{"formula": "a-Ga0.6Y0.4O1.5/single-layer WSe2 stack", "xc": "ML-r2SCAN with hybrid band edges", "remark": "a learned potential made the glass; this method failed a lab check", "conduction band offset (Ga0.6Y0.4O1.5 relative to WSe2) [eV]": 0.8}